Properties predicted by machine learning for real and hypothetical materials.

Ni(001)/LaPO₄(010) stack by ML-r2SCAN+rVV10 with HSE06 band edges → n-type Schottky barrier 3.55 eV
Ir(111)/NaTaO₃(001) stack by ML-r2SCAN+rVV10 with HSE06 band edges → n-type Schottky barrier 0.77 eV
Pb(111) on Bi2O3(010) (bismite structure) by ML-r2SCAN+rVV10 with HSE06 band edges → n-type Schottky barrier 1.12 eV
Cr(110)/HfGeO₄(001) stack by ML-r2SCAN+rVV10 with HSE06 band edges → n-type Schottky barrier 1.86 eV
Pb(111)/Zr-terminated SrZrO₃(010) stack by ML-r2SCAN+rVV10 with HSE06 band edges → n-type Schottky barrier 1.95 eV
Cu(001) on Li3PO4(110) (lithiophosphate structure) by ML-r2SCAN+rVV10 with HSE06 band edges → n-type Schottky barrier 4.46 eV
Pt₃Sn(111)/BaO-terminated BaTiO₃(001) stack by ML-r2SCAN+rVV10 with HSE06 band edges → n-type Schottky barrier 1.93 eV
In(101)/Al-terminated LiAlO₂(101) stack by ML-r2SCAN+rVV10 with HSE06 band edges → n-type Schottky barrier 2.76 eV
Sn(100)/SrHfO₃(001) stack by ML-r2SCAN+rVV10 with HSE06 band edges → n-type Schottky barrier 1.86 eV
Ag(001)/K-terminated KMgF₃(001) stack by ML-r2SCAN+rVV10 with HSE06 band edges → n-type Schottky barrier 5.30 eV
Sc(0001)/polar orthorhombic hafnia-structured ZrO₂(100) stack by ML-r2SCAN+rVV10 with HSE06 band edges → n-type Schottky barrier 0.94 eV
Cu(001)/Hf-terminated SrHfO₃(010) stack by ML-r2SCAN+rVV10 with HSE06 band edges → n-type Schottky barrier 2.38 eV
Al₃Sc(111)/brookite-structured TiO₂(001) stack by ML-r2SCAN+rVV10 with HSE06 band edges → n-type Schottky barrier 0.27 eV
Ir(001)/CaMoO₄(001) stack by ML-r2SCAN+rVV10 with HSE06 band edges → n-type Schottky barrier 1.10 eV
K(110)/LiF(001) stack by ML-r2SCAN+rVV10 with HSE06 band edges → n-type Schottky barrier 4.22 eV
RuAl(110)/Ti-terminated PbTiO₃(100) stack by ML-r2SCAN+rVV10 with HSE06 band edges → n-type Schottky barrier 0.73 eV
Ga(010)/Nb₂O₅(110) stack by ML-r2SCAN+rVV10 with HSE06 band edges → n-type Schottky barrier 0.74 eV
Ru(0001)/LaScO₃(100) stack by ML-r2SCAN+rVV10 with HSE06 band edges → n-type Schottky barrier 2.36 eV
Al(111)/BaF₂(110) stack by ML-r2SCAN+rVV10 with HSE06 band edges → n-type Schottky barrier 2.50 eV
Pb(001)/Y₂SiO₅(1̄11) stack by ML-r2SCAN+rVV10 with HSE06 band edges → n-type Schottky barrier 2.97 eV
Cu3Au(111) on Y2O3(110) (bixbyite structure) by ML-r2SCAN+rVV10 with HSE06 band edges → n-type Schottky barrier 2.62 eV
NiAl(110) on Ga2O3(11−20) (corundum structure) by ML-r2SCAN+rVV10 with HSE06 band edges → n-type Schottky barrier 0.46 eV
Tl(0001)/SrF₂(111) stack by ML-r2SCAN+rVV10 with HSE06 band edges → n-type Schottky barrier 3.02 eV
Au(111) on CaO(001) (rock salt structure) by ML-r2SCAN+rVV10 with HSE06 band edges → n-type Schottky barrier 3.63 eV
Zn(0001)/AlF₃(011̄2) stack by ML-r2SCAN+rVV10 with HSE06 band edges → n-type Schottky barrier 1.48 eV
TiN(001)/CaWO₄(112) stack by ML-r2SCAN+rVV10 with HSE06 band edges → n-type Schottky barrier 0.61 eV
CuAu(101)/rutile-structured SiO₂(110) stack by ML-r2SCAN+rVV10 with HSE06 band edges → n-type Schottky barrier 3.51 eV
Pb(111)/Sr-terminated SrSnO₃(010) stack by ML-r2SCAN+rVV10 with HSE06 band edges → n-type Schottky barrier 0.58 eV
CoAl(110)/YF₃(111) stack by ML-r2SCAN+rVV10 with HSE06 band edges → n-type Schottky barrier 3.85 eV
AgMg(110)/Ca-terminated CaZrO₃(010) stack by ML-r2SCAN+rVV10 with HSE06 band edges → n-type Schottky barrier 1.58 eV
Pb(001) on GeO2(110) (rutile structure) by ML-r2SCAN+rVV10 with HSE06 band edges → n-type Schottky barrier 0.39 eV
Ru(0001)/Si₂N₂O(010) stack by ML-r2SCAN+rVV10 with HSE06 band edges → n-type Schottky barrier 4.25 eV